Machine-learning estimates, not calculations

| crystal | space group | case | functional | remark | result |
|---|---|---|---|---|---|
| ordered Hf0.5Zr0.5O2 | Pc | strontium–barium defect pair (Sr_Hf–Ba_Hf), an ordered alloy | ML-estimated HSE | shallow levels aren't counted | ε(2-/4-) − E_v 1.93 eV |
| wurtzite GaN | P63mc | hafnium–calcium defect pair (Hf_Ga–Ca_Ga) | estimated HSE | shallow levels aren't counted | ε(+/0) − E_v 0.15 eV |
| hexagonal BN | - | lanthanum–beryllium defect pair (La_B–Be_B) | ML-estimated HSE | shallow levels aren't counted | ε(+/0) − E_v 1.25 eV |
| quartz-type GeO2 | - | beryllium–sulfur defect pair (Be_i–S_O) | surrogate HSE | shallow levels aren't counted | ε(2+/0) − E_v 4.31 eV |
| monoclinic ZrO2 | - | nickel–gallium defect pair (Ni_i–Ga_Zr) | ML-estimated HSE | shallow levels aren't counted | ε(3+/2+) − E_v 0.27 eV |
| wurtzite AlN | - | lithium–vacancy defect pair (Li_i–V_N) | ML-HSE | shallow levels aren't counted | ε(4+/2+) − E_v 0.35 eV |
| cubic Y2O3 | Ia-3 | Be on Y's site next to interstitial Li | surrogate HSE | shallow levels aren't counted | ε(0/-) − E_v 5.2 eV |
| α-quartz SiO2 | P3221 | sodium–fluorine defect pair (Na_i–F_i) | surrogate HSE | shallow levels aren't counted | ε(0/2-) − E_v 7.52 eV |